Surrogate-model predictions for materials that may not exist.

LaWIrSi2 (space group Cm) by ML-r2SCAN meta-GGA → L* 75.0
Ag2Mg5Pt (space group Immm) by ML-r2SCAN meta-GGA → ρλ product along the least favorable axis 13.5 ×10⁻¹⁶ Ω m²
Ca9Sr6Ti10 (space group P3m1) by ML-r2SCAN meta-GGA → smallest eigenvalue of the unscreened plasma frequency tensor 0.87 eV
Ba2Ga3Pt (space group Fmmm) by ML-r2SCAN meta-GGA → largest principal plasma frequency 3.75 eV
CuSn3Sr (space group I4mm) by ML-r2SCAN meta-GGA → volume per atom 25.9 Å3/atom
Bi2O4Sr(100) surface (space group Pnma), from the bulk band edges by ML-HSE06 hybrid DFT → electron affinity (EA) 1.64 eV
Cu2La2O2SeTe (space group P4mm) by ML-r2SCAN meta-GGA → r2SCAN gap without SOC 1.58 eV
CaPdRhZn (space group I-4m2) by ML-r2SCAN meta-GGA → reflectivity (450 nm) 50.2 %
Ga14In9Mg42Sc5Ti (space group P-6m2) by ML-r2SCAN meta-GGA → imaginary part of the interband dielectric function at 5 eV 2.82
As6Ca3Ga6Zn (space group P4/nmm) by ML-r2SCAN meta-GGA → θD 288 K
Sr2As2O7 (space group P-1) by ML-r2SCAN meta-GGA → conduction-band density-of-states effective mass 0.49 m_0
Ca2Co2GeZn (space group Pmmm) by ML-r2SCAN meta-GGA → real permittivity ε′ at 633 nm -3.9
BaRuZn2 (space group Pnma) by ML-r2SCAN meta-GGA → imaginary part of the interband dielectric function at 1.25 eV 21.8
Bi5Ge2 (space group R-3m) by ML-r²SCAN+rVV10 → elastic modulus 42.8 GPa
Cr2O9U (space group P-1) by ML-r²SCAN shifted to the HSE06 gap → static index of refraction (electronic only) 2.09
AsGe5Mg2Na2P6 (space group C2) by ML-r²SCAN with spin–orbit coupling → VB spin splitting 2.18 meV